Machine-learning estimates, not calculations

GdNbO4 (010)/MgTi2O5 (001) by surrogate r²SCAN+rVV10 → ideal work of separation 1.11 J/m2
VH2 (110)/CoPt (001) by surrogate r²SCAN+rVV10 → ideal work of separation 4.01 J/m2
Fm-3m LaMg3(110) on Fd-3m LaPt2(110) by surrogate r²SCAN+rVV10 → ideal work of separation 2.67 J/m2
Cmce Ga(100) on Fm-3m Pd(110) by surrogate r²SCAN+rVV10 → ideal work of separation 4.33 J/m2
CaPtF6 (01-12)/ZnO (11-20) by surrogate r²SCAN+rVV10 → ideal work of separation 0.96 J/m2
Pm-3m NdCd(110) on Cmcm ScGe2(021) by surrogate r²SCAN+rVV10 → ideal work of separation 2.19 J/m2
PdCoO2 (01-12)/MgCl2 (0001) by surrogate r²SCAN+rVV10 (remark: this method failed a lab check: work of separation) → ideal work of separation 0.33 J/m2
Th (111)/Pd (111) by surrogate r²SCAN+rVV10 → ideal work of separation 4.75 J/m2
SrTiO3 (100)/CaWO4 (001) by surrogate r²SCAN+rVV10 → ideal work of separation 0.65 J/m2
RhTe (10-10)/CuInSe2 (110) by surrogate r²SCAN+rVV10 (remark: this method failed a lab check: work of separation) → ideal work of separation 0.84 J/m2
Pt2Si (101)/MoGe2 (001) by surrogate r²SCAN+rVV10 → ideal work of separation 2.96 J/m2
BaNbO3 (100)/WP2 (010) by surrogate r²SCAN+rVV10 → ideal work of separation 1.62 J/m2
Ba2PdF6 (100)/LiAlSi (110) by surrogate r²SCAN+rVV10 → ideal work of separation 1.49 J/m2
rhombohedral LaAlO3 (0001)/PbSb2O6 (11-20) by surrogate r²SCAN+rVV10 → ideal work of separation 2.08 J/m2
V3Sb (111)/Bi2Ru2O7 (111) by surrogate r²SCAN+rVV10 → ideal work of separation 4.34 J/m2
Hf3Al3C5 (0001)/SnO2 (101) by surrogate r²SCAN+rVV10 (remark: this method failed a lab check: work of separation) → ideal work of separation 4.39 J/m2
Pnma Ni2Si(100) on P-6m2 WN(0001) by surrogate r²SCAN+rVV10 → ideal work of separation 4.9 J/m2
Hf2Si (211)/NaO (10-10) by surrogate r²SCAN+rVV10 (remark: this method failed a lab check: work of separation) → ideal work of separation 3.32 J/m2
Tl2PtCl6 (110)/ZnF2 (110) by surrogate r²SCAN+rVV10 → ideal work of separation 0.25 J/m2
P63/mmc Hf(0001) on Pm-3m YB6(110) by surrogate r²SCAN+rVV10 → ideal work of separation 4.44 J/m2
Ca (111)–SrO (110) (rock salt type) interface by surrogate r²SCAN+rVV10 (remark: this method failed a lab check: a work of adhesion's change between two substrates) → ideal work of separation 1.2 J/m2
MgAu (100)/MgCN2 (01-12) by surrogate r²SCAN+rVV10 (remark: this method failed a lab check: work of separation) → ideal work of separation 0.92 J/m2
SrPd2 (111)/Er (0001) by surrogate r²SCAN+rVV10 → ideal work of separation 2.49 J/m2
Pnma Cr3C2(101) on P6/mmm NbAu2(10-11) by surrogate r²SCAN+rVV10 → ideal work of separation 3.91 J/m2
CuAl (001)/Ag (111) by surrogate r²SCAN+rVV10 → ideal work of separation 2.22 J/m2
Ni2Si (001)/MgBr2 (0001) by surrogate r²SCAN+rVV10 (remark: this method failed a lab check: work of separation) → ideal work of separation 0.37 J/m2
AlB2-type YSi2 (10-11)/Nb2O5 (100) by surrogate r²SCAN+rVV10 (remark: this method failed a lab check: work of separation) → ideal work of separation 0.98 J/m2
Ti3Al (20-21)/TaN (11-20) [P-6m2] by surrogate r²SCAN+rVV10 → ideal work of separation 4.56 J/m2
I41/a CaZnF4(112) on C2/c Nb2O5(111) by surrogate r²SCAN+rVV10 → ideal work of separation 1.1 J/m2
P-3m1 Ni2In3(10-10) on I-42d MgGeP2(101) by surrogate r²SCAN+rVV10 (remark: this method failed a lab check: work of separation) → ideal work of separation 1.95 J/m2
La2Sn2O7 (100)/BaO (100) by surrogate r²SCAN+rVV10 → ideal work of separation 1.28 J/m2
ScPt3 (111)/CoAl (110) by surrogate r²SCAN+rVV10 → ideal work of separation 4.06 J/m2